Machine-learning estimates, not calculations

Q: What does ML-predicted HSE06 give for the +2 state of mobile interstitial S in rutile GeO2?
A: The migration energy is 1.64 eV.